Estimated by a model fitted to DFT

ferroelectric orthorhombic HfO2, N_O substitution beside a Cd_Hf substitution by surrogate HSE06 => stabilization energy of the pair in Cd_Hf(-2) + N_O(+3) → Cd_Hf–N_O(+1) 2.18 eV
3C-SiC, Au_C-Pd_Si pair by estimated HSE06 => binding energy, neutral complex from neutral partners 2.12 eV
wurtzite GaN (P63mc), Be replacing a Ga atom paired with a Fe_i interstitial by ML-estimated HSE06 => binding energy (attraction positive) for Be_Ga(-1) + Fe_i(+2) → Be_Ga–Fe_i(+1) 2.1 eV
diamond (C), vanadium interstitial paired with a Cl interstitial by estimated HSE06 (remark: shallow levels aren't counted) => (+/0) charge transition level above the VBM 3.07 eV
monoclinic ZrO2, substitutional Mn on the Zr site with the Zn-on-Zr substitution as its nearest neighbour by ML-HSE06 (remark: shallow levels aren't counted) => energy of the +2/+1 transition below the conduction band bottom 4.79 eV
α-Al2O3, interstitial O and the Al monovacancy side by side by surrogate HSE06 => binding energy associated with v_Al(-2) + O_i(0) → v_Al–O_i(-2) 1.87 eV
α-quartz SiO2, B on Si's site next to Cd on Si's site by estimated HSE06 => neutral binding energy 1.72 eV
monoclinic Ga2O3, Y at a site normally held by Ga adjacent to Fe substituting for Ga by ML-HSE06 => binding energy for Fe_Ga(0) + Y_Ga(0) → Fe_Ga–Y_Ga(0) 0.06 eV
LaAlO3 (R-3c), Ta atom at an interstitial site carrying total charge +3, rhombohedral by ML-predicted r2SCAN => migration enthalpy 2.05 eV
ZnS (F-43m), Pt migration by the interstitial mechanism, zinc-blende, charge +2 by ML-HSE06 => migration barrier 1.02 eV
rutile GeO2 (P42/mnm), single F interstitial as a nearest neighbour of Sr occupying one Ge site by estimated HSE06 (remark: shallow levels aren't counted) => -1/-2 ionization level above the VBM 1.87 eV
WSe2, interstitially diffusing Nb carrying total charge 0, bulk 2H by ML-predicted r2SCAN => migration barrier 1.73 eV
zinc-blende GaAs, one Y atom in place of a host Ga atom immediately neighbouring the Be_Ga substitutional defect by ML-estimated HSE06 => pair binding energy for a Fermi level at mid-gap 0.13 eV
diamond cubic Si (Fd-3m), F interstitial with H at an interstitial site as its nearest neighbour by ML-predicted HSE06 => binding energy (positive if they attract) (Fermi level at the conduction band's bottom) 0.89 eV
HfZrO4 (Pc), Ba substituting for Hf immediately neighbouring one As atom in place of a host Hf atom, an ordered alloy by surrogate HSE06 => binding energy for all-neutral constituents 3.15 eV
AlN (P63mc), Pt interstitial [+2], wurtzite by ML-predicted r2SCAN => kinetic barrier to long-range diffusion 1.6 eV
bulk hexagonal BN, F replacing a N atom next to Ge on the B site by ML-HSE06 => complex binding energy with E_F at the conduction band's bottom 2.18 eV
ZnO (P63mc), Co migration by the interstitial mechanism, wurtzite, charge +3 by estimated HSE06 => migration enthalpy 1.35 eV
ZnTe (F-43m), complex of Be on the Zn site and W replacing a Zn atom by surrogate HSE06 => binding energy evaluated at mid-gap 0.12 eV
tetragonal SrTiO3, carbon on the titanium site next to a V_Ti vacancy by ML-HSE06 (remark: shallow levels aren't counted) => transition level for +1/0 relative to the VBM 0.6 eV
bixbyite In2O3 (Ia-3), K-on-In substitution next to a single K interstitial by surrogate HSE06 => binding energy, neutral complex from neutral partners 2.47 eV